Values estimated by a neural network for real and hypothetical materials (not calculations):

Compound  Symmetry  Case  Functional  Remark  Result
Ba2O10P2U (001)  P-1, triclinic  from the bulk band edges  ML-DFT (r2SCAN)  -  IP 7.05 eV
tantalum titanium germanium oxide glass (Ti/(Ta+Ti+Ge) = 0.26, Ge/(Ta+Ti+Ge) = 0.09)  -  -  ML-r2SCAN+rVV10  a learned potential made the glass  density ρ 6.49 g/cc
CaRh2O4 (calcium rhodium oxide)  P4_122, tetragonal  (001) surface plane  an ML model of the study of adsorption in HSE06+D4 (starting from r2SCAN's structures)  -  energy of adsorption of hydrogen from D4-corrected HSE06 -1.29 eV
monolayer SnSe2 on In(001)  -  -  ML-r2SCAN+rVV10 with HSE06 band edges  this method failed a lab check  Schottky barrier Φ_n 0.05 eV
ZnBe3O4 (zinc beryllium oxide)  Pmc2_1, orthorhombic  (010) surface plane  ML-DFT (r2SCAN)  -  surface energy 1.25 J/m2
Br3Cl3Er3IO  P3m1, trigonal  -  ML-r2SCAN+rVV10  4f levels left out  predicted VBM–CBM gap 3.41 eV
amorphous SiO2/HfO2 stack with an oxide layer whose cations are 50% lutetium and 50% vanadium  -  -  ML-DFT (r2SCAN)  a learned potential made the glass; this method failed a lab check; the HfO2 is largely crystalline  ΔV_th -0.120 V
Sb  R-3m  dilute Cu solute  ML-r2SCAN+rVV10  -  solution energy referenced to the solute's elemental chemical potential 1.14 eV
Mn3Si (manganese silicide)  Pm-3n, cubic  (100) surface plane  ML-RPBE  -  OH adsorption energy (RPBE) -1.01 eV
Mn-Fe-Ga compound MnFe4Ga  P-6, hexagonal  (12-31) surface plane  ML-RPBE  -  E_ads(N) from RPBE -0.93 eV
hexagonal ZnO(10-10) on chalcopyrite CuAlTe2(110), lattice match 2  -  -  ML-r2SCAN+rVV10  this method failed a lab check  work of separation (WoS) 1.04 J/m2
Sr2ZnBiP (strontium zinc bismuth phosphide)  P2_1/m, monoclinic  C_Bi center  ML-r2SCAN+rVV10 with HSE06 band edges  further charges may be stable  trap level E_t − E_v (0/-1) 0.03 eV